Estimates for ideal, clean interfaces

| Crystal | Functional | Remark | Result |
|---|---|---|---|
| P-3m1 Sc2C(0001) on I4/mmm In(001) | ML-r2SCAN+rVV10 | - | work of interfacial separation 2.3 J m-2 |
| monoclinic TiO(001) on an orthorhombic Mo2C(111) substrate | ML-r2SCAN+rVV10 | - | work of interfacial separation 3.06 J m-2 |
| cubic TiN(100) on a tetragonal TiH2(101) substrate | ML-r2SCAN+rVV10 | - | work of interfacial separation 1.54 J m-2 |
| Pm-3m SrHg(111) on Fm-3m Ba2MgWO6(111) | ML-r2SCAN+rVV10 | this method failed a lab check: work of separation | work of interfacial separation 1.8 J m-2 |
| tetragonal K2PdCl4(100) on a cubic Na2S(111) substrate | ML-r2SCAN+rVV10 | - | work of interfacial separation 0.46 J m-2 |
| rhombohedral CuRhO2(01-12) on a cubic GeTe(111) substrate | ML-r2SCAN+rVV10 | - | work of interfacial separation 1.11 J m-2 |
| cubic BaNbO3(110) on an orthorhombic BaAg2(011) substrate | ML-r2SCAN+rVV10 | - | work of interfacial separation 1.15 J m-2 |
| P-6m2 WN(0001) on I-42d SiO2(101) | ML-r2SCAN+rVV10 | this method failed a lab check: work of separation | work of interfacial separation 2.71 J m-2 |
| cubic Fe4N(100) on a cubic Cu3Au(111) substrate | ML-r2SCAN+rVV10 | - | work of interfacial separation 3.4 J m-2 |
| Fm-3m Rh2P(110) on I4/mmm TiAl3(112) | ML-r2SCAN+rVV10 | - | work of interfacial separation 3.53 J m-2 |
| monoclinic Ni3Sn4(100) on an orthorhombic Nb3B4(001) substrate | ML-r2SCAN+rVV10 | - | work of interfacial separation 4.02 J m-2 |
| F-43m GaP(111)B on P-3m1 SnSe2(0001) | ML-r2SCAN+rVV10 | - | work of interfacial separation 0.46 J m-2 |
| cubic LaN(100) on a cubic SrTiO3(100) substrate | ML-r2SCAN+rVV10 | - | work of interfacial separation 3.56 J m-2 |
| orthorhombic ScSi(010) on a hexagonal NbN(10-10) substrate | ML-r2SCAN+rVV10 | - | work of interfacial separation 2.38 J m-2 |
| orthorhombic SrBi2Ta2O9(100) on a tetragonal ZnSnP2(100) substrate | ML-r2SCAN+rVV10 | - | work of interfacial separation 1.26 J m-2 |
| rhombohedral KPrO2(10-14) on a monoclinic SrAl4O7(110) substrate | ML-r2SCAN+rVV10 | - | work of interfacial separation 1.52 J m-2 |
| cubic TaN(100) on a TiAl3-type NbGa3(001) substrate | ML-r2SCAN+rVV10 | - | work of interfacial separation 2.33 J m-2 |
| C11b TaNi2(112) on an orthorhombic Pd3S(111) substrate | ML-r2SCAN+rVV10 | - | work of interfacial separation 4.74 J m-2 |
| Ta2B(101)/Tl(0001) interface | ML-r2SCAN+rVV10 | this method has passed no lab check, and failed one on pairs that react | work of separation (WoS) 2.11 J m-2 |
| Pm-3m CoAl(100) on Pmmn Cu3Sn(001) | ML-r2SCAN+rVV10 | - | work of interfacial separation 4.06 J m-2 |
| cubic GaP(100) on an orthorhombic GdScO3(100) substrate | ML-r2SCAN+rVV10 | - | work of interfacial separation 1.24 J m-2 |
| hexagonal ZrNi3(10-10) on a rhombohedral perovskite LaCuO3(01-12) substrate | ML-r2SCAN+rVV10 | - | work of interfacial separation 5.52 J m-2 |
| CsCl-type YAg(111) on a D0a Cu3Al(100) substrate | ML-r2SCAN+rVV10 | - | work of interfacial separation 2.56 J m-2 |
| rutile-type RuO2(110) on a tetragonal Ta3B2(100) substrate | ML-r2SCAN+rVV10 | - | work of interfacial separation 4.99 J m-2 |